Estimated by a model fitted to DFT

| compound | method | remark | work of separation W_sep [J/m2] |
|---|---|---|---|
| LaPt2 (111) [Fd-3m]/In (001) [I4/mmm] stack | ML-estimated r²SCAN+rVV10 | - | 2.21 |
| Pnnm CrB4(101) on I4/mmm Sr2TiO4(001) | ML-estimated r²SCAN+rVV10 | this method failed a lab check: work of separation | 1.13 |
| interface between CuPd (110) and FeB-type ZrSi (210) | ML-estimated r²SCAN+rVV10 | this method has passed no lab check, and failed one on pairs that react | 3.44 |
| Co (0001) [P63/mmc]/Ti5Si3 (10-11) [P63/mcm] stack | ML-estimated r²SCAN+rVV10 | - | 4.11 |
| Ni3Sn4 (100) [C2/m]/ZnSnF6 (01-12) [R-3] stack | ML-estimated r²SCAN+rVV10 | this method failed a lab check: work of separation | 0.75 |
| RuAl (100) [Pm-3m]/Ca4As2O (001) [I4/mmm] stack | ML-estimated r²SCAN+rVV10 | this method failed a lab check: work of separation | 2.39 |
| FePd (101) [P4/mmm]/BaNiO3 (10-10) [P63/mmc] stack | ML-estimated r²SCAN+rVV10 | this method failed a lab check: work of separation | 1.34 |
| LaCuO3 (10-14) [R-3c]/InGaP2 (112) [P-4m2] [zincblende (110)] stack | ML-estimated r²SCAN+rVV10 | this method failed a lab check: work of separation | 2.53 |